Estimates for ideal, clean interfaces

compound	method	remark	interfacial work of separation [J/m^2]
Pnma YAlO3(100) on P-4m2 AlInAs2(100) [zincblende (110)]	surrogate r2SCAN+rVV10	-	0.9
MoTe2 (0001) [P6_3/mmc]/Li2CeP2 (0001) [P-3m1]	surrogate r2SCAN+rVV10	-	0.4
GeSe (001) [Pnma]/ZnS (110) [F-43m]	surrogate r2SCAN+rVV10	-	0.4
P63/mmc Ta4AlC3(0001) on R-3m Bi2GeTe4(0001)	surrogate r2SCAN+rVV10	this method failed a lab check: work of separation	2.1